Task: estimate the ML-r2SCAN result for AuLa₃N₃V₂ (001) (P4/mmm, no. 123).
Answer: surface energy per unit area 1.0 J m-2

Q: What does ML-r2SCAN give for amorphous SiO2/HfO2 with an oxide layer of 50% Ge and 50% Ra (remark: a learned potential made the glass; this method failed a lab check; the HfO2 is largely crystalline)?
A: The Vt shift is -0.78 V.

Q: What does ML-r2SCAN give for crystalline PdRe on amorphous Al2O3 with 7 O/nm² between them (remark: a learned potential made the glass; this method failed a lab check)?
A: The EWF is 6.1 eV.

Q: What does ML-r2SCAN give for BiFe₇LiO₁₆Ti₃ (P2, no. 3)?
A: The incompressibility is 152 GPa.

Task: estimate the ML-r2SCAN+rVV10 result for the V₂N bilayer (remark: this method failed a lab check).
Answer: W_sep 0.43 J m-2

Task: estimate the ML-r2SCAN with hybrid band edges result for a-P₂O₃ on GaN (remark: a learned potential made the glass; this method failed a lab check).
Answer: conduction band offset (CBO, barrier for electrons) 4.6 eV

Q: What does ML-r2SCAN give for the (110) surface of LaCo2Cu3 (Cmmm)?
A: The vacuum work function is 2.9 eV.

Task: estimate the ML-r2SCAN+rVV10 with HSE06 band edges result for I4/mmm Sr3Ti2O7(001) on F-43m CdS(110).
Answer: VBO (Sr₃Ti₂O₇ − CdS) -0.6 eV

Task: estimate the ML-r2SCAN result for the (110) surface of Ba2Yb2Bi3 (I-43d).
Answer: vacuum work function 3.2 eV

Task: estimate the ML-r2SCAN result for an isolated Ta impurity in elemental ruthenium (P6₃/mmc, no. 194).
Answer: ΔH_sol (elemental solute reference) -0.7 eV

Q: What does ML-r2SCAN+U give for CaVF4 (Cmmm) (at 300 K)?
A: The κL (isotopically pure) is 9 W/(m·K).

Task: estimate the ML-r2SCAN result for AlMnPd (101̄2) (P6₃/mmc, no. 194).
Answer: surface energy per unit area 1.5 J m-2

Q: What does ML-HSE06 give for AgGaSe₄Zn₂ (P3m1, no. 156)?
A: The estimated E_gap is 0.4 eV.

Task: estimate the ML-r2SCAN, quasi-harmonic to first order result for N₂TcU (Pnma, no. 62).
Answer: r2SCAN-calculated average linear thermal expansivity at room temperature 7 ppm/K

Task: estimate the ML-RPBE result for Al₂Ga₉Y₃ (110) (Immm, no. 71).
Answer: H adsorption energy (RPBE) -0.1 eV

Task: estimate the ML model of a dielectric-dependent hybrid + spin-orbit coupling result for the K₀.₅Na₀.₅NbO₃/LaAl₀.₂₅Ga₀.₇₅O₃ interface, (001) orientation, at the in-plane lattice constant of KNbO₃ (remark: this method failed a lab check).
Answer: VBO (K₀.₅Na₀.₅NbO₃ − LaAl₀.₂₅Ga₀.₇₅O₃) 0.1 eV